NaHg2GaTe4 (space group I-42m, no. 121) / ML-r2SCAN+rVV10 / mean κ_lat at 300 K with no phonon–isotope scattering (r2SCAN phonon BTE) 0.4 W m-1 K-1
Mo(Bi) alloy at 900 K / ML-r²SCAN / Gibbs free energy of grain boundary segregation -1.6 eV
Cu2LaTe3 (space group C2/m) / ML-r2SCAN+rVV10 / compression modulus 38 GPa
Ni3B (110) (space group Pnma, no. 62) / ML-r²SCAN / adsorption energy E_ads of N at the r2SCAN level -0.6 eV